Ca₂TiZrO₆ (space group P2₁/c, no. 14), (010) facet by ML-RPBE => RPBE-calculated carbon adsorption energy ΔE_C* 4.37 eV
ThFeSi (space group I4₁md, no. 109), (110) facet by ML-r2SCAN => OH adsorption energy (r2SCAN) -2.03 eV
La₄MgFe₂Co₄ (space group Pnna, no. 52), (001) facet by an ML model of the study of adsorption in HSE06+D4 (starting from r2SCAN+rVV10's structures) => HSE06+D4 adsorption energy of hydrogen -0.79 eV
AgInTe2 (space group I-42d), (110) surface by an ML model of the study of adsorption in HSE06 (starting from r2SCAN+rVV10's structures) => HSE06 adsorption energy of CO -0.12 eV
Mn₁₇Pt₁₂ (space group I-43m, no. 217), (211) facet by ML-r2SCAN => energy of oxygen adsorption with the regularized-restored SCAN (r²SCAN) functional -1.19 eV
MgNb2N3 (space group P-31m), (10-11) surface by ML-BEEF-vdW, on RPBE's structures => E_ads(H) from BEEF-vdW -0.65 eV
Ba₂AuZn₆Al (space group C2/m, no. 12), (111) facet by ML-RPBE => RPBE-calculated hydrogen adsorption energy ΔE_H* -0.14 eV
Th₃P₂C (space group P4₁32, no. 213), (100) facet by ML-RPBE => ΔE_CO* (RPBE) -1.34 eV